Estimated by a model fitted to DFT

estimated HSE06 run on monoclinic HfO2, complex of a Sc_Hf substitution and Ta in place of one Hf atom (remark: shallow levels aren't counted) finished: ε(-1/-2) − E_V = 5.39 eV